Formula  Symmetry  Functional  D_calc [g/cm3]
TiW3Ge2  #99  ML-r2SCAN meta-GGA  13.3